# ML estimates for materials that may not exist

Compound & Space group & System & Method & Remark & Result \\
\hline
a-Nd2Se3/Si stack & - & - & ML-r²SCAN with hybrid band edges & a learned potential made the glass; this method failed a lab check; 4f levels left out & conduction-band offset ΔE_c (barrier for electrons) 1.09 eV \\
CaSb2O6 & P-31m & La on Ca's site & ML-HSE06 & further charges may be stable & transition level ε(+/0) measured from the VBM 4.73 eV \\